rhombohedral CaHfMg2S6 (R3); ML-r2SCAN+U; vib. free energy (100 K): 35 meV per atom
LiGaGeTe4 (I-4); ML-r2SCAN+rVV10; vib. free energy (100 K): 19 meV per atom
orthorhombic BiCuO3 (Pnma); ML-r2SCAN; vib. free energy (100 K): 58 meV per atom
cubic F6HfMg (Fm-3m); ML-r2SCAN; vib. free energy (100 K): 48 meV per atom